Properties predicted by machine learning for real and hypothetical materials (not simulated directly)

- monoclinic nickel vanadium telluride NiVTe4 (space group P2/m, monoclinic): ML-r²SCAN+rVV10 universal anisotropy index A^U 2.9
- hexagonal calcium nickel telluride Ca6NiTe2 (space group P-62m, hexagonal): ML-r²SCAN+rVV10 universal anisotropy index A^U 0.234
- SrIr2Sn2 (space group Fddd): ML-r2SCAN meta-GGA universal anisotropy index A^U 1.55
- tetragonal Cs3GeF7 (space group P4/mbm, tetragonal): ML-r2SCAN meta-GGA universal anisotropy index A^U 0.64
- tetragonal Er2Co3Si5Ni3Mo6 (space group P4mm, tetragonal): ML-r2SCAN meta-GGA universal anisotropy index A^U 0.153
- orthorhombic BeIn2Te2S2 (space group P2_12_12_1, orthorhombic): ML-r²SCAN+rVV10 universal anisotropy index A^U 0.74
- Nb4CoGe (space group P4/mcc): ML-r2SCAN meta-GGA universal anisotropy index A^U 0.049
- Sc7TiIn8Co16 (space group P2/m): ML-r2SCAN meta-GGA universal anisotropy index A^U 0.223
- monoclinic calcium tantalum molybdenum oxide Ca2TaMoO6 (space group P2_1/c, monoclinic): ML-r²SCAN+U universal anisotropy index A^U 0.255
- monoclinic AgAsTeO5 (space group P2_1/c, monoclinic): ML-r2SCAN meta-GGA universal anisotropy index A^U 1.76
- monoclinic Zr2In intermetallic (space group C2/m, monoclinic): ML-r2SCAN meta-GGA universal anisotropy index A^U 1.42
- tetragonal dysprosium indium germanide DyIn2Ge2 (space group P4/nmm, tetragonal): ML-r2SCAN meta-GGA universal anisotropy index A^U 1.69
- hexagonal scandium rhodium antimonide Sc6RhSb2 (space group P-62m, hexagonal): ML-r2SCAN meta-GGA universal anisotropy index A^U 0.32
- orthorhombic Si13H11ClCuN3 (space group Cmc2_1, orthorhombic): ML-r²SCAN+rVV10 universal anisotropy index A^U 2.01
- hexagonal zirconium manganese gallium silicide Zr3MnGa3Si2 (space group P-62m, hexagonal): ML-r2SCAN meta-GGA universal anisotropy index A^U 0.57
- tetragonal La21IrPt6WAu6 (space group P4/mmm, tetragonal): ML-r2SCAN meta-GGA universal anisotropy index A^U 0.226